ML-DFT (r2SCAN) predicts that Sr5Ga3 (P6_3mc, #186) has a DOS at the Fermi level of 0.7 per eV per atom.
ML-DFT (r2SCAN) predicts that AgPtLaO4 (C2, #5) has a predicted derivative of the smallest direct gap with respect to ln V of -1.0 eV.
ML-r²SCAN+rVV10 shifted to the HSE06 gap gives RbAg2IrCl6 (R-3, #148) an ideal solar cell efficiency η (thickness L = 0.5 μm, direct absorption) of 0 %.
ML-r²SCAN+U gives Sb2O3 (P1, #1) a predicted smallest valence-to-conduction band separation at the same k-point of 2.7 eV.
ML-DFT (r2SCAN) predicts that Hf2Co3Al (P63/mmc) has an elastic modulus (E) of 185 GPa.
ML-DFT (r2SCAN) gives CaGe4O9 (P321, #150) an electron Fröhlich coupling constant of 2.4.
ML-DFT (r2SCAN) predicts that Pr(WO4)Cl (110) (P2_1/c, #14) has a height of occupied surface states above the valence-band maximum (VBM) of 0.24 eV.
ML-r²SCAN+rVV10 gives C16H17ClN2O3 (P-1, #2) an energy of the next conduction band above the lowest one of 0.1 eV.
ML-r²SCAN+U shifted to the HSE06 gap gives Tl2KMoF6 (Fm-3m, #225) a zero-frequency electronic refractive index of 1.7.
ML-DFT (r2SCAN) gives Mn2NiPt9 (P4/mmm) an average volume per atom of 15 Å³/atom.
ML-DFT (r2SCAN) gives YHg5Te (P4/mmm, #123) an imaginary part of the interband dielectric function at 1 eV of 36.
ML-DFT (r2SCAN) gives ScCr2Si2 (I4/mmm) a K of 109 GPa.
ML-DFT (r2SCAN) predicts that RhIrVGa (F-43m, #216) has a reflectance at 650 nm of 54 %.
ML-r²SCAN+rVV10 predicts that TiTeS (R3m) has a negative of the ratio of the real to the imaginary part of the permittivity at 633 nm of 0.1.
ML-r²SCAN+U predicts that CoO2 (P-31m) has a bandwidth of the spin-wave dispersion of 48 meV.
ML-r²SCAN+SOC gives ordered InTa0.5Nb0.5O3 (Imm2, #44) an energy separation of the spin-split valence bands of 1.0 meV.
ML-DFT (r2SCAN) predicts that FeOsAl4 (I4_1/amd, #141) (at a temperature of 300 K) has a phonon thermal conductivity of 12 W/mK.
ML-DFT (r2SCAN) predicts that Sc3Mg2AgRh2In (Amm2, #38) has a reflectance at 633 nm of 56 %.
ML-DFT (r2SCAN) gives SiNi3B3P2Pt6 (Pm) a θD of 324 K.
ML-r²SCAN with HSE06 band edges gives the Cu_In defect in ordered CuIn0.5Ga0.5Te2 (I-4, #82) (growth conditions giving the lowest defect formation energy) (remark: further charges may be stable) an energy of formation for net charge 0 with the electron chemical potential at the VBM of 0.8 eV.
ML-DFT (r2SCAN) gives PaCo2N2 (P-3m1, #164) an absolute spin polarisation at the Fermi level of 6 %.
ML-DFT (r2SCAN) gives Sc4Zn2Mg5 (P2/m) a real part of the dielectric function at 633 nm of -7.
ML-DFT (r2SCAN) predicts that ZrSc2ZnC (P4/mmm, #123) has an imaginary part of the interband dielectric function at 2 eV of 17.
ML-hybrid DFT (HSE06) predicts that HgPtCl6 (C2, #5) has a predicted spin-orbit-corrected direct band-gap energy of 3.1 eV.
ML-DFT (r2SCAN) predicts that Ti2Au6Zn (P-6m2, #187) has a reflectance at 550 nm of 50 %.
ML-DFT (r2SCAN) gives Ho4LiPSe2 (P2/m) an imaginary part of the interband dielectric function at 1 eV of 17.
ML-DFT (r2SCAN) gives HfIrAuZn (I-4m2, #119) a reflectance at 450 nm of 50 %.
ML-DFT (r2SCAN) gives Ga3PtSn2 (Cmmm, #65) a D_calc of 8.5 g cm⁻³.
ML-r²SCAN+rVV10 gives Y5Cu3Si2Ag2Sn3S15 (Cmcm, #63) a ratio of bulk modulus to shear modulus of 2.0.
ML-DFT (r2SCAN) predicts that CaAg2GaSi (P-4m2, #115) has a CIELAB lightness L* of 80.
ML-DFT (r2SCAN) predicts that Pd2Rh5Y (Pbam, #55) has a reflectance at 650 nm of 72 %.
ML-DFT (r2SCAN) predicts that BaSrY2O5 (I-42d, #122) has an energy-harvesting figure of merit FOM_max of 1.1 GPa.